Zr7TiO16 (Pmm2) by ML-DFT (r2SCAN) → vibrational free energy (100 K) 68.1 meV/atom
CuCoGeO4 (Imma) by ML-DFT (r2SCAN) → vibrational free energy (100 K) 71.2 meV/atom
TlPO3 (P21/c) by ML-DFT (r2SCAN) → vibrational free energy (100 K) 73.7 meV/atom
La2Ta3Si8 (P6422) by ML-DFT (r2SCAN) → vibrational free energy (100 K) 40.7 meV/atom
BaNbF6 (R-3m) by ML-DFT (r2SCAN) → vibrational free energy (100 K) 37.4 meV/atom
Ti(SnO3)2 (P21/c) by ML-r2SCAN+U → vibrational free energy (100 K) 70.6 meV/atom
LaY2Ag (P4mm) by ML-DFT (r2SCAN) → vibrational free energy (100 K) 7.7 meV/atom
Sr4HfO6 (R-3c) by ML-DFT (r2SCAN) → vibrational free energy (100 K) 45.5 meV/atom
MgSc6WO12 (P-1) by ML-r2SCAN+U → vibrational free energy (100 K) 68.0 meV/atom
InGa3BrCl3O4 (P4/mmm) by ML-r2SCAN+rVV10 → vibrational free energy (100 K) 48.7 meV/atom
Fr2Po6IrPtCl9 (R-3c) by ML-r2SCAN+rVV10 → vibrational free energy (100 K) 12.5 meV/atom
C12H6MnN2O4 (C2/c) by ML-r2SCAN+rVV10 → vibrational free energy (100 K) 182.9 meV/atom
Tl3Ni(GeO3)(PO4) (P2_1/m) by ML-r2SCAN+U → vibrational free energy (100 K) 57.9 meV/atom
BaMgTi2Ge2O10 (P2_1) by ML-DFT (r2SCAN) → vibrational free energy (100 K) 70.2 meV/atom
Be9Cd12Si9Se3SO39 (P-43n) by ML-DFT (r2SCAN) → vibrational free energy (100 K) 82.6 meV/atom
La3AgSnSe7 (P6_3) by ML-r2SCAN+rVV10 → vibrational free energy (100 K) 16.4 meV/atom
YPd2As2 (I4/mmm) by ML-DFT (r2SCAN) → vibrational free energy (100 K) 15.5 meV/atom
KNa9In4As10 (Fddd) by ML-DFT (r2SCAN) → vibrational free energy (100 K) 18.2 meV/atom
RbTmSc5TlO10 (P-6m2) by ML-DFT (r2SCAN) → vibrational free energy (100 K) 57.5 meV/atom
In2SbP (P-4m2) by ML-r2SCAN+rVV10 → vibrational free energy (100 K) 22.0 meV/atom
CrYIrO6 (P-31c) by ML-DFT (r2SCAN) → vibrational free energy (100 K) 67.6 meV/atom
GePdNpS3 (Cmcm) by ML-DFT (r2SCAN) → vibrational free energy (100 K) 26.3 meV/atom
BeIn2Se4 (I-42m) by ML-DFT (r2SCAN) → vibrational free energy (100 K) 28.2 meV/atom
GdMnAl21BiO33 (P-31c) by ML-DFT (r2SCAN) → vibrational free energy (100 K) 86.4 meV/atom